According to ML-r2SCAN, the neutral point defect V_{N} in iron mononitride [P6̄m2, #187] (N-rich) has a defect formation energy of 0.62 eV.
According to ML-r2SCAN, amorphous (Al₂O₃)₀.₆₄₃(CaO)₀.₂₆₁(Ta₂O₅)₀.₀₉₆ (remark: a learned potential made the glass) has a static dielectric constant ε_0 of 10.2.
At the ML model of a learned potential level, amorphous Al₁₀As₂₆Se₆₄ shows a mass density (ρ) of 4.15 g/cm³.
At the ML-r2SCAN level, CuTc₆Cl₁₅ [P3̄1c, #163] shows an ε(0) of 7.3.
According to ML-HSE06, BaCr₂SnSb₂Se₄ [C2/m, #12] has a predicted VBM–CBM gap of 0.03 eV.
According to ML-r2SCAN, Au3Zn on amorphous Al2O3 (remark: a learned potential made the glass; this method failed a lab check) has an effective work function of 4.48 eV.
According to ML-r2SCAN, Hf₃InPbB₄ [P3m1, #156] has a predicted VBM–CBM gap of 0.00 eV.
According to ML-r2SCAN and HSE06, Sr₂H₃Br [P3̄m1, #164] has an ε(0) of 10.7.
According to ML-r2SCAN+rVV10 with HSE06 band edges, YPO₄(100) with a Pd(001) overlayer has a Schottky barrier Φ_n of 4.22 eV.
At the ML-r2SCAN+rVV10 level, La₆Ca₅Se [C2/m, #12] shows a rigidity modulus of 14.1 GPa.
At the ML-r2SCAN level, a dilute Pt solute in Cr [Im-3m] shows a solution energy relative to the elemental solute of -0.20 eV.
According to ML-r2SCAN, Ga₂WN₄ [R3̄, #148] (at 300 K) has a phonon thermal conductivity of the isotopically pure crystal of 20.5 W/m·K.
At the ML-HSE06 level, Cd14SnSe16 [Cm] shows a predicted VBM–CBM gap of 1.22 eV.
According to ML-HSE06 on a learned potential's paths, V_{Cs} migration in dicesium trisulfide [Cmc2₁, #36] (ion charge: 1, path: the easiest) has an E_m of 0.28 eV.
According to ML-r2SCAN+rVV10 with HSE06 band edges, the point defect Li_{Mg} in SrMg₆Te₄Se₃S₂ [Cm, #8] (in the growth that favours it most) (remark: further charges may be stable) has a defect formation energy E^f for a mid-gap Fermi level of 0.09 eV.
At the ML-r2SCAN+rVV10 level, SrTiO₃(110) (Pm3̄m)/Cu₃NbSe₄(110) (P4̄3m) (remark: this method failed a lab check) shows a work of separation (WoS) of 0.84 J/m².
At the ML-r2SCAN+rVV10 with HSE06 band edges level, the HfSe₂(0001) (P3̄m1)/Si(100) (Fd3̄m) heterojunction, lattice match 4 shows a hole barrier from the film into the substrate of -0.16 eV.
According to ML-HSE06, the (0001) facet of Ra₃(AsO₄)₂ [P3̄, #147] (from the bulk band edges) has an ionization energy of 5.69 eV.
At the ML-r2SCAN level, Sr₁₄Al₇In₂Ge₈ [C2, #5] shows a predicted VBM–CBM gap of 0.00 eV.
At the ML-HSE06 on a learned potential's paths level, V_{Ce} migration in Ce₆PtZrO₁₅ [Fmmm, #69] (ion charge: 3, path: the easiest) shows an E_m of 2.87 eV.
According to ML-HSE06 + spin-orbit coupling, Si0.75Ge0.125Sn0.125/Si0.59375Ge0.40625 on Si0.875Ge0.125(001) (remark: this method failed a lab check) has an electron barrier from the first layer into the second layer of 0.13 eV.
According to ML-r2SCAN+rVV10, the (110) surface of Na2RuOs(CN)6 [Fm-3m] has a γ_surf of 1.04 J/m².
According to ML-r2SCAN, NaCuRhF₆ [P3̄1c, #163] has a m_h* of 22.5 m₀.
According to ML-r2SCAN, gallium dissolved at low concentration in zirconium [P6₃/mmc, #194] has a solution energy relative to the elemental solute of -0.88 eV.